{"compound": "Hf3Si2/BeTe(001) interface", "method": "ML-r²SCAN", "interface energy [J/m²]": 0.92}